Estimated by a model fitted to DFT

4H-SiC (P63mc), H on Si's site next to Sn on Si's site
functional: ML-estimated HSE06
binding energy for H$_\text{Si}$[−1] + Sn$_\text{Si}$[0] -> (H$_\text{Si}$–Sn$_\text{Si}$)[−1] (energy cost of separating the pair): 0.55 eV

baddeleyite-type HfO$_2$, selenium-titanium pair (Se$_\text{O}$–Ti$_\text{Hf}$)
functional: ML-estimated HSE06
binding energy for Se$_\text{O}$[0] + Ti$_\text{Hf}$[−2] -> (Se$_\text{O}$–Ti$_\text{Hf}$)[−2] (energy cost of separating the pair): 0.74 eV